Calculated results with some random noise added

approximate HSE06 gives the nearest-neighbour configuration of Sc on the Hf sublattice and the Si_Hf substitutional defect in monoclinic HfO2 [P21/c] (remark: some electrons of Sc_Hf–Si_Hf(-3) may be the host's own; some electrons of Si_Hf(-2) may be the host's own) a defect-pair binding energy for Sc_Hf(-1) + Si_Hf(-2) → Sc_Hf–Si_Hf(-3) of -0.16 eV.